Approximate values: calculated results with some random noise added.

Using approximate r2SCAN+rVV10 with HSE06 band edges, we find that the VBM of the film relative to the substrate for R-3m RbTbS2(10-14) on C2/c Ta2O5(100) (remark: 4f levels left out) is about 2.49 eV.
Approximate r2SCAN+rVV10 with HSE06 band edges VBM of the film relative to the substrate for the TeO₃ (101̄1) (R3̄c)/RuSi (100) (P2₁3) interface: about -2.9 eV.
For the SrSi₆N₈ (010) (Imm2)/PbO (100) (Pbcm) interface, the VBM of the film relative to the substrate at the approximate r2SCAN+rVV10 with HSE06 band edges level of theory is about -0.83 eV.
With the approximate r2SCAN+rVV10 with HSE06 band edges functional, the VBM of the film relative to the substrate for P4/nmm Bi2OS2(001) on P63/mmc Al5C3N(0001) works out to -0.6 eV.
Modelling the HgCdTe₂ (100) (P4̄m2) [zincblende (110)]/Si₃Ge (112) (P4̄m2) [diamond structure (110)] interface with approximate r2SCAN+rVV10 with HSE06 band edges, one finds that the VBM of the film relative to the substrate is about -0.29 eV.
The approximate r2SCAN+rVV10 with HSE06 band edges VBM of the film relative to the substrate for the Te (101̄0) (P3₁21)/RuAs₂ (101) (Pnnm) interface is 0.36 eV.
For the Sr₃Sn₂O₇ (100) (Cmcm)/PbZrO₃ (001) (Pbam) interface, the VBM of the film relative to the substrate expected from approximate r2SCAN+rVV10 with HSE06 band edges is about -1.0 eV.
In this work, the VBM of the film relative to the substrate for the 4H SiC (101̄0)/ZnF₂ (110) (P4₂/mnm) interface at the approximate r2SCAN+rVV10 with HSE06 band edges level is 3.09 eV.
Q: What is the approximate r2SCAN+rVV10 with HSE06 band edges VBM of the film relative to the substrate for the Sr₂TiO₄ (110) (I4/mmm)/CdS (112̄0) (P6₃mc) interface? A: about -0.94 eV.
Using approximate r2SCAN+rVV10 with HSE06 band edges, we find that the VBM of the film relative to the substrate for the SiO₂ (001) (P4₃2₁2)/YCuS₂ (101) (Pnma) interface is -3.31 eV.
The approximate r2SCAN+rVV10 with HSE06 band edges VBM of the film relative to the substrate for P-4m2 CdZnTe2(100) [zincblende (110)] on Fd-3m Si(110) is about -0.49 eV.
Checked the approximate r2SCAN+rVV10 with HSE06 band edges VBM of the film relative to the substrate for the LuN (100) (Fm3̄m)/HfO₂ (001) (P4₂/nmc) interface and got 2.92 eV.
Evaluating the VBM of the film relative to the substrate for the ZrO₂ (111̄) (P2₁/c)/CdTe (100) (F4̄3m) interface with approximate r2SCAN+rVV10 with HSE06 band edges gives about -3.40 eV.
For the HfPdSn (110) (F4̄3m)/SiC (110) (F4̄3m) interface, the VBM of the film relative to the substrate expected from approximate r2SCAN+rVV10 with HSE06 band edges is 1.5 eV.
For the VBM of the film relative to the substrate of Pca21 Bi2MoO6(120) on P3221 SiO2(10-10), approximate r2SCAN+rVV10 with HSE06 band edges yields about 0.61 eV.
In the case of the AlSb (111)B (F4̄3m)/MgTiO₃ (0001) (R3̄) interface, the VBM of the film relative to the substrate from approximate r2SCAN+rVV10 with HSE06 band edges is about 4.57 eV.
We consider the MnS (100) (Fm3̄m)/InSe (0001) (R3m) interface, for which the approximate r2SCAN+rVV10 with HSE06 band edges VBM of the film relative to the substrate is about 0.7 eV.
